Machine-learning estimates, not calculations

At the surrogate HSE level, titanium diffusing interstitially in zinc blende cadmium telluride (+1 charge state) shows a migration barrier of 1.06 eV.
According to ML-estimated HSE, a complex of lanthanum-site hafnium and lanthanum-site iron in hexagonal lanthanum(III) oxide (remark: shallow levels aren't counted) has a charge-state transition level (2+/+) referenced to the VBM of 0.92 eV.
According to surrogate HSE, a complex of oxygen-site phosphorus and zinc-site copper in wurtzite zinc(II) oxide (P6_3mc) (remark: shallow levels aren't counted) has an acceptor ionization energy (0/−) of 1.73 eV.
According to ML-HSE, In migration by the interstitial mechanism in HfO2 (Pca21) (polar orthorhombic, charge +1) has a migration barrier of 1.72 eV.
According to ML-HSE, Zn on Zr's site next to interstitial Na in monoclinic ZrO2 (P21/c) (remark: shallow levels aren't counted) has a charge-state transition level (2+/+) referenced to the VBM of 0.28 eV.
According to estimated HSE, P on Ga's site next to interstitial H in zinc-blende GaAs (F-43m) (remark: shallow levels aren't counted) has a charge-state transition level (+/−) referenced to the VBM of 1.26 eV.
At the surrogate HSE level, B on Ga's site next to Mg on Ga's site in beta-Ga2O3 (C2/m) (remark: shallow levels aren't counted) shows an acceptor ionization energy (0/−) of 1.16 eV.
According to ML-predicted HSE, Hf on In's site next to interstitial vanadium (V, which isn't a vacancy) in InGaZnO4 (P2/m) (an ordered alloy) has a binding energy (energy cost of separating the pair) for (Hf_{In}-vanadium_{i})⁺ from Hf_{In}⁺ + vanadium_{i}⁰ of 0.2 eV.